Estimates for ideal, clean interfaces

[ML-estimated r²SCAN+rVV10] hexagonal Ru₇B₃ (101̄0) with a cubic PmPo (100) overlayer: work of separation per unit area = 2.82 J/m^2
[ML-estimated r²SCAN+rVV10] cubic Laves phase YRh₂ (110) with a cubic CoSi₂ (110) overlayer: work of separation per unit area = 4.19 J/m^2
[ML-estimated r²SCAN+rVV10] cubic CuI (111)B with a hexagonal Zr₅Al₃C (0001) overlayer (remark: this method failed a lab check: work of separation): work of separation per unit area = 1.4 J/m^2
[ML-estimated r²SCAN+rVV10] CaCu5-type ThIr₅ (112̄1) with a hexagonal Hf (101̄0) overlayer: work of separation per unit area = 5.42 J/m^2
[ML-estimated r²SCAN+rVV10] P21/c MoO2(10-1) on P6/mmm BaAg5(11-21): work of separation per unit area = 1.22 J/m^2
[ML-estimated r²SCAN+rVV10] tetragonal AlInAs₂ (100) [zincblende (110)] with a cubic SrSe (100) overlayer: work of separation per unit area = 0.41 J/m^2
[ML-estimated r²SCAN+rVV10] Y (0001)/ζ-Fe2N-type V₂C (111) interface (remark: this method has passed no lab check, and failed one on pairs that react): interface separation energy = 3.32 J/m^2
[ML-estimated r²SCAN+rVV10] Pb (001)/molybdite-type MoO₃ (100) interface (remark: this method failed a lab check: a work of adhesion's change between two substrates): interface separation energy = 0.61 J/m^2
[ML-estimated r²SCAN+rVV10] γ-Ni (100) with a cubic LaH₂ (111) overlayer: work of separation per unit area = 2.83 J/m^2
[ML-estimated r²SCAN+rVV10] rhombohedral AgScO₂ (0001) with a hexagonal Pm (0001) overlayer (remark: this method failed a lab check: work of separation): work of separation per unit area = 3.17 J/m^2
[ML-estimated r²SCAN+rVV10] orthorhombic Ca₃SiO (100) with a cubic ZrN (100) overlayer (remark: this method failed a lab check: work of separation): work of separation per unit area = 0.85 J/m^2
[ML-estimated r²SCAN+rVV10] tetragonal Pt₂Si (101) with a MgCu2-type YPt₂ (111) overlayer: work of separation per unit area = 3.18 J/m^2